Values estimated by a neural network for real and hypothetical materials.

crystal	symmetry	method	states at the Fermi level [per eV per atom]
PrFe₆Ge₆	P6/mmm	ML-r2SCAN meta-GGA	0.37
Zr₃In₂GaNi₂Sn₆Pt₄	P3m1	ML-r2SCAN meta-GGA	0.28
La₃Co₂In₇	Cmmm	ML-r2SCAN meta-GGA	0.54
Ti₅Nb₅Ni₄Ge₈	P3̄m1	ML-r2SCAN meta-GGA	0.48